Estimates for ideal, clean interfaces

PrH2 (110)/ErNiSb (110)
functional: estimated r2SCAN+rVV10
remark: this method failed a lab check: work of separation
work of separation: 1.55 J m⁻²

fcc Co (100)/CaTiO3 (010)
functional: estimated r2SCAN+rVV10
remark: this method failed a lab check: work of separation
work of separation: 1.83 J m⁻²

Cmcm BaCu4S3(010) on I-42d AgAlS2(110)
functional: estimated r2SCAN+rVV10
work of separation: 0.49 J m⁻²

AgAuF4 (110)/SrTiO3 (110)
functional: estimated r2SCAN+rVV10
work of separation: 0.65 J m⁻²

Pm-3m VIr3(100) on I4/mmm Y2BiO2(101)
functional: estimated r2SCAN+rVV10
work of separation: 2.46 J m⁻²

AgInSe2 (101)/cubic CuI (110)
functional: estimated r2SCAN+rVV10
work of separation: 0.26 J m⁻²

hexagonal Co (10-10)/SrZnF4 (001)
functional: estimated r2SCAN+rVV10
remark: this method failed a lab check: work of separation
work of separation: 0.94 J m⁻²

Ru (10-11)/Fe2B (101)
functional: estimated r2SCAN+rVV10
work of separation: 4.93 J m⁻²